Approximate values from a learned model for real and hypothetical materials.

Mg<sub>4</sub>Pd<sub>2</sub>Sn<sub>5</sub> in P2/m
functional: ML-r²SCAN
B<sub>0</sub>: 62 GPa

Bi<sub>2</sub>ClO<sub>4</sub>Tm in P4/mmm
functional: ML-r²SCAN
electronic contribution to the dielectric constant: 5.08

alpha-dicobalt silicide
functional: ML-GGA-PBEsol
shear modulus μ: 121 GPa

Ir<sub>2</sub>Mg<sub>2</sub>Si<sub>3</sub> in Pmmn
functional: ML-r²SCAN
heat of formation: -0.61 eV atom⁻¹

Ba3Ta2Bi6AsS in P63/mmc
functional: ML-r²SCAN
direction-averaged coefficient of linear thermal expansion (CLTE) at 300 K: 15.0 ×10⁻⁶ K⁻¹

bismuth cobaltite in Pm
functional: ML-r2SCAN+U
effective hole mass: 1.58 mₑ

Cu (111)–single-layer WSSe (Se side down) interface
functional: ML-r2SCAN+rVV10 with HSE06 band edges
remark: this method failed a lab check
electron Schottky barrier: 0.80 eV

melt-quenched amorphous Sn<sub>0.31</sub>As<sub>0.25</sub>Se<sub>0.44</sub>
functional: ML-r2SCAN+rVV10
remark: a learned potential made the glass
E: 24.6 GPa

Ag<sub>5</sub>Ba<sub>2</sub>Sn<sub>3</sub> in Ibam
functional: ML-GGA-PBEsol
heat of formation: -0.34 eV atom⁻¹

As<sub>2</sub>Ca<sub>3</sub>Ga<sub>2</sub>S<sub>2</sub> in P6<sub>3</sub>/mmc, interstitial As (As<sub>i</sub>) diffusion, ion charge: 1, path: the easiest
functional: ML-r2SCAN on a learned potential's paths
diffusion energy barrier: 0.56 eV

CdSe/AlP<sub>0.9375</sub>As<sub>0.0625</sub> interface on a (001) AlAs<sub>0.4375</sub>P<sub>0.5625</sub> substrate
functional: ML-HSE06 + SOC
remark: this method failed a lab check
conduction band offset (AlAs<sub>0.0625</sub>P<sub>0.9375</sub> relative to CdSe): 0.51 eV

crystalline W<sub>3</sub>ScN<sub>4</sub>/HfSiO<sub>4</sub>
functional: ML-r²SCAN
remark: a learned potential made the glass; this method failed a lab check
effective gate work function φ<sub>m</sub>,eff: 4.57 eV

ordered Sc<sub>0.25</sub>Ga<sub>0.75</sub>N in Cm, La-for-Ga substitution (LaGa)
functional: ML-r2SCAN with HSE06 band edges
remark: further charges may be stable
E(0/-) - E<sub>VBM</sub>: 3.89 eV

Au(001) on WO2(111) (tugarinovite structure)
functional: ML-r2SCAN+rVV10
remark: this method failed a lab check
work of separation: 1.42 J m⁻²

Mg<sub>2</sub>SiO<sub>4</sub> (100) covered by Pb (111)
functional: ML-r2SCAN+rVV10
remark: this method failed a lab check
work of separation: 0.55 J m⁻²

C<sub>10</sub>H<sub>8</sub>I<sub>3</sub>N<sub>2</sub>Sb in P-1, C self-interstitial (C<sub>i</sub>)
functional: ML-r2SCAN with HSE06 band edges
remark: further charges may be stable
E(+/0) - E<sub>VBM</sub>: 0.78 eV